Compound, Space group, Case, Theory, Remark, Result
ZnSn2O5, Cmcm, Si on Sn's site, ML-hybrid DFT (HSE06), further charges may be stable, transition level above valence band (0/-1) 3.20 eV
Ni3(Te2O7)(TeO4)2, C2/c, -, ML-r2SCAN+U+rVV10, -, formation energy -1.14 eV/atom
Zn(0001) on top of Mo2N(001), -, -, ML-r2SCAN+rVV10, this method failed a lab check, work of separation 2.15 J/m²
C3H9AsN6O4, P-1, -, ML-r2SCAN+rVV10, -, hole mass 11.3 m_e
Sr(001) on top of LaInO3(010), -, -, ML-r2SCAN+rVV10, this method failed a lab check, work of separation 2.76 J/m²
amorphous SiO2/HfO2 with an oxide layer of 50% P and 50% W, -, -, ML-DFT (r2SCAN), a learned potential made the glass; this method failed a lab check; the HfO2 is largely crystalline, threshold shift -0.353 V
P-6m2 WC(11-20) on P63mc AlN(0001)A, -, -, ML-r2SCAN+rVV10 with HSE06 band edges, this method failed a lab check, electron barrier 2.66 eV
tetragonal MoPt6Sn, "P4/mmm, No. 123", -, ML-DFT (r2SCAN), -, formation energy -0.28 eV/atom
melt-quenched amorphous Al-Sc-Ga-Sr-O (cation ratio Al:Sc:Ga:Sr = 43:30:21:6), -, -, ML-DFT (r2SCAN), a learned potential made the glass, predicted gap with tail states 3.96 eV
tetragonal Al7Ca2Ga, "P4mm, No. 99", -, ML-DFT (r2SCAN), -, shear modulus 29.6 GPa
melt-quenched amorphous Zr-Ti-Ba-O (cation ratio Zr:Ti:Ba = 72:21:7), -, -, ML-r2SCAN+rVV10, a learned potential made the glass, Young's modulus 124 GPa
tetragonal AgAlCd2Te4, "I-42m, No. 121", "Cd-site Li (Li_{Cd}), growth conditions giving the lowest defect formation energy", ML-r2SCAN+rVV10 with HSE06 band edges, further charges may be stable, formation energy with Fermi level in mid gap 0.06 eV
rhombohedral CoF15Ti3, "R-3c, No. 167", -, ML-r2SCAN+U, -, hole mass 18.0 m_e
rhombohedral FHN2SbY4, "R3m, No. 160", (11-20) facet, ML-DFT (r2SCAN), -, surface energy 1.02 J/m2
cubic Al3IrZr4, "Im-3m, No. 229", -, ML-DFT (r2SCAN), -, predicted band gap 0.00 eV
cubic Bi2MgTe4, "Fd-3m, No. 227", -, ML-r2SCAN+rVV10, -, shear modulus 12.5 GPa